Calculated results with some random noise added

Calculations on O migration by the vacancy mechanism in SiC (F-43m) (3C, on C's site, paired with a vacancy of C, charge +2) with approximate HSE06 yield a three-dimensional migration energy of 4.92 eV. Calculations on S migration by the interstitial mechanism in ZrSiO4 (I41/amd) (zircon-type, charge -2) with approximate r2SCAN (remark: In r2SCAN a form with the displaced host atom further from the guest, or the host further rearranged, lies up to 0.7 eV below the lowest compact form) yield a migration energy barrier along the [0 0 1] direction of 0.69 eV. With approximate HSE06, we obtain for the complex formed by Re incorporated on the Mo sublattice and O incorporated on the S sublattice (Re_Mo–O_S) in 2H-MoS2 (P6_3/mmc, hexagonal) (remark: the donor level of Re_Mo is probably too deep) a binding energy of the complex (E_F at the VBM, isolated defects minus complex) of 0.17 eV. With approximate HSE06, we obtain for Ni_i diffusion in bixbyite Y2O3 (net charge 0) a three-dimensional migration energy of 2.1 eV.